crystal & functional & remark & CBO (Zn$_{0.875}$Mg$_{0.125}$S − ZnTe) [eV] \\
\hline
ZnTe/Mg$_{0.125}$Zn$_{0.875}$S heterojunction, (110) orientation, at the in-plane lattice constant of Zn$_{0.6875}$Cd$_{0.3125}$S & ML-HSE06 with spin–orbit coupling & this method failed a lab check & -0.21 \\